Surrogate-model predictions

cubic Ti2C (100)/tetragonal GeO2 (100) was studied in ML-predicted r2SCAN+rVV10 (remark: this method failed a lab check: work of separation), where its ideal work of separation equals 3.1 J/m^2.
Within ML-predicted r2SCAN+rVV10, cubic TiRu (111)/NaCl-type TbTe (100) is found to have an ideal work of separation of 2.27 J/m^2.
chalcopyrite-type CuPN2 (100)/orthorhombic LiC (101) was studied in ML-predicted r2SCAN+rVV10, where its ideal work of separation equals 1.33 J/m^2.
Within ML-predicted r2SCAN+rVV10, CuAu(101) on ZrSiO4(101) (zircon structure) (remark: this method failed a lab check: a work of adhesion's change between two substrates) is found to have an ideal work of separation of 1 J/m^2.
tetragonal AlInP2 (100) [zincblende (110)]/hexagonal BN (0001) was studied in ML-predicted r2SCAN+rVV10, where its ideal work of separation equals 0.28 J/m^2.
Within ML-predicted r2SCAN+rVV10, rhombohedral Bi2Te3 (0001)/orthorhombic Ag3PS4 (010) is found to have an ideal work of separation of 0.27 J/m^2.
Within ML-predicted r2SCAN+rVV10, F-43m BP(111)B on Pmn21 Cu2HgSiS4(010) is found to have an ideal work of separation of 0.69 J/m^2.
cubic ScSe (100)/tetragonal ZrH2 (101) was studied in ML-predicted r2SCAN+rVV10, where its ideal work of separation equals 1.03 J/m^2.